{"compound": "amorphous Fe50Mg28Ta22 oxynitride with 50% N", "method": "ML-r²SCAN+rVV10", "remark": "a learned potential made the glass", "density (d) [g/cm³]": 6.1}
{"compound": "TlAlTe2", "space_group": "I-42d", "system": "Tl interstitial (Tl_i)", "method": "ML-HSE", "remark": "further charges may be stable", "charge-state transition level (+1/0) referenced to the VBM [eV]": 1.6}
{"compound": "glassy SiCaAlON (20.8 at.% Si, 14.5 at.% Ca, 7.2 at.% Al, 38.5 at.% O and 19 at.% N)", "method": "ML-r²SCAN with HSE06's shift", "remark": "a learned potential made the glass; this method failed a lab check", "predicted optical gap E_opt from Tauc extrapolation [eV]": 5.1}
{"compound": "1L WSi2N4/CoSi2(111)", "method": "ML-r²SCAN+rVV10 with HSE06 band edges", "remark": "this method failed a lab check", "electron barrier height [eV]": 1.9}
{"compound": "Cs12BaY13SbS25", "space_group": "R3", "system": "neutral S vacancy, S-rich", "method": "ML-r²SCAN", "E_f [eV]": 5.1}
{"compound": "Sr15Mn8Al25In6", "space_group": "P-43m", "method": "ML-r²SCAN", "ωp [eV]": 1.6}
{"compound": "Ca3VN3", "space_group": "Cmcm", "system": "Ge substituting for N (Ge_N)", "method": "ML-HSE", "remark": "further charges may be stable", "charge-state transition level (+1/0) referenced to the VBM [eV]": 0.3}
{"compound": "Y3MgC3", "space_group": "Pmma", "system": "(100) surface", "method": "ML-RPBE", "energy of hydrogen adsorption with the revised Perdew–Burke–Ernzerhof (RPBE) functional [eV]": -0.9}
{"compound": "MgSnN2", "space_group": "P4_12_12", "method": "ML-r²SCAN", "high-frequency dielectric constant ε∞ (r2SCAN)": 5.4}
{"compound": "CsMgBi", "space_group": "P4/nmm", "system": "Bi vacancy (V_Bi)", "method": "ML-r²SCAN with HSE06 band edges", "remark": "further charges may be stable", "charge-state transition level (0/-1) referenced to the VBM [eV]": 1.2}
{"compound": "fluorite CaF2(111) on top of cubic Lu2O3(110)", "method": "ML-r²SCAN+rVV10", "remark": "this method failed a lab check", "ideal work of separation [J/m²]": 1.2}
{"compound": "Na7Mn4Zn6In3S18 (001)", "space_group": "I-42m", "method": "ML-r²SCAN", "surface energy [J/m²]": 0.5}